Surrogate-model predictions (not calculations)

Al2 Mg2 O7 Sr1 (space group P-1), O interstitial (O_i); ML-DFT-HSE06 (remark: further charges may be stable); (+/0) level relative to the valence band maximum: 0.84 eV
As4 Ba3 (space group Fdd2), Se incorporated on the As sublattice (Se_As); ML-DD-RSH-CAM (remark: further charges may be stable); (+/0) level relative to the valence band maximum: 0.49 eV